Machine-learning estimates, not calculations

ML-predicted r2SCAN+rVV10 run on hexagonal Cd(0001)/hexagonal Co(10-11) stack finished: work of separation (WoS) = 2.18 J m⁻²
ML-predicted r2SCAN+rVV10 run on M'-type GdTaO4(001)/rhombohedral KYS2(10-14) stack finished: work of separation (WoS) = 0.7 J m⁻²